Estimates, from a fitted model

Each compound, then its ML-estimated Poisson's ratio
Li3OCl is 0.20
CeIr is 0.38
Ag2CoSe4Sn is 0.36
titanium hafnium nitride Ti0.92Hf0.08N0.93 is 0.23
AlSiIr6C4 is 0.35
titanium chromium carbide Ti0.99Cr0.01C0.961 is 0.18
LaCu5 (P6/mmm) is 0.36
Cu2Ga0.17Ge0.83Se3 is 0.28